compound & space group & functional & remark & result \\
\hline
monoclinic PbInSeI & P2$_{1}$/m & ML-r²SCAN+rVV10 & - & conduction-band effective mass 0.28 m_e \\
LaInO$_{3}$/BaZr$_{x}$Sn$_{1-x}$O$_{3}$ (x = 0.5), strained to CaSnO$_{3}$ (001) & - & an ML model of a dielectric-dependent hybrid + SOC & this method failed a lab check & valence band step from BaZr$_{0.5}$Sn$_{0.5}$O$_{3}$ to LaInO$_{3}$ 0.82 eV \\
La2IrSi & P21/m & ML-r2SCAN & - & formation energy -0.83 eV per atom \\
Pnma Sb2Se3(100) on P3221 SiO2(10-11), fit 2 & - & ML-r²SCAN+rVV10 with HSE06 band edges & - & valence band step from SiO$_{2}$ to Sb$_{2}$Se$_{3}$ 3.57 eV \\